Ba6Bi2NP (space group #14)
functional: ML-r²SCAN+rVV10
energy of formation: -1.1 eV per atom

PdAl/amorphous Al2O3
functional: ML-r²SCAN
remark: a learned potential made the glass
unrelaxed work of separation: 1.4 J/m²

Ag2SiF7 (space group C2/c)
functional: ML-r²SCAN and HSE06
static permittivity: 9

(131) FePt5 surface (space group #65)
functional: ML-r²SCAN+rVV10
surface energy: 2.1 J/m²

SnGe2O4 (space group C2/c)
functional: ML-r²SCAN+rVV10
hole mass: 1.4 m_e

crystalline NiIn/amorphous HfO2
functional: ML-r²SCAN
remark: a learned potential made the glass; this method failed a lab check
effective work function: 4.2 eV

interface of YIn0.75Al0.25O3 with Pb0.5Ba0.5SnO3, (001) orientation, at the in-plane lattice constant of BaHf0.5Ge0.5O3
functional: an ML model of a dielectric-dependent hybrid+SOC
remark: this method failed a lab check
hole barrier from the first layer into the second: 0.1 eV

LiVO3 (space group C2/c), neutral O vacancy, O-rich
functional: ML-r²SCAN+U
defect formation energy: 3.6 eV

KMgF3(110) covered by Pt(111)
functional: ML-r²SCAN+rVV10 with HSE06 band edges
electron barrier: 4.5 eV

In0.9375Ga0.0625As/In0.0625Ga0.9375Sb on GaSb(001)
functional: ML-HSE06+SOC
remark: this method failed a lab check
electron barrier from the first layer into the second: 0.8 eV

AgBa2O12PRb2W2 (space group #2)
functional: ML-r²SCAN
static permittivity: 8

tungsten containing dissolved yttrium at 900 kelvin
functional: ML-r²SCAN
free energy of segregation to grain boundaries: -1.8 eV